Estimated by a model fitted to DFT

According to ML-estimated r2SCAN+rVV10, Im-3m Li(100) on Pm-3m KMgF3(100) (remark: this method failed a lab check: work of separation) has a W_sep of 0.56 J/m2.
At the ML-estimated r2SCAN+rVV10 level, the IrO₂(110)/Hf₂Si(101) interface shows a W_sep of 4.92 J/m2.
According to ML-estimated r2SCAN+rVV10, the SrHg(100)/tetragonal YSi₂(101) interface has a W_sep of 1.79 J/m2.
According to ML-estimated r2SCAN+rVV10, the BaNb₄O₆(001)/Li₃Sb(100) interface (remark: this method failed a lab check: work of separation) has a W_sep of 1.45 J/m2.
According to ML-estimated r2SCAN+rVV10, the KYS₂(101̄4)/rhombohedral CuAlO₂(011̄2) interface has a W_sep of 0.64 J/m2.
According to ML-estimated r2SCAN+rVV10, P63/mmc Zn(0001) on Fm-3m YP(100) has a W_sep of 1.01 J/m2.
According to ML-estimated r2SCAN+rVV10, the W₂C(101)/NbAs(101) interface has a W_sep of 3.99 J/m2.
According to ML-estimated r2SCAN+rVV10, the In(101)/YCu₅(101̄0) interface has a W_sep of 2.13 J/m2.
According to ML-estimated r2SCAN+rVV10, Fm-3m Pb(100) on Pm-3m KMgF3(100) (remark: this method failed a lab check: work of separation) has a W_sep of 0.29 J/m2.
According to ML-estimated r2SCAN+rVV10, the NbAs(103)/Ni₃B(011) interface has a W_sep of 3.05 J/m2.
According to ML-estimated r2SCAN+rVV10, the SmSI(0001)/Sr₃Ti₂O₇(001) interface has a W_sep of 0.33 J/m2.
According to ML-estimated r2SCAN+rVV10, Pm-3m HfIr3(110) on P63/mmc Cd(10-11) has a W_sep of 3.51 J/m2.
According to ML-estimated r2SCAN+rVV10, the Hf₃Ge₂(100)/GeS(001) interface (remark: this method failed a lab check: work of separation) has a W_sep of 2.97 J/m2.
According to ML-estimated r2SCAN+rVV10, the Pd(111)/TaGe₂(0001) interface has a W_sep of 4.12 J/m2.
At the ML-estimated r2SCAN+rVV10 level, the Ag(001)/Mo-terminated A15-structured Mo₃Si(001) interface (remark: this method has passed no lab check, and failed one on pairs that react) shows a W_sep of 2.41 J/m2.
According to ML-estimated r2SCAN+rVV10, the TiB(001)/ZnGa₂O₄(100) interface (remark: this method failed a lab check: work of separation) has a W_sep of 4.61 J/m2.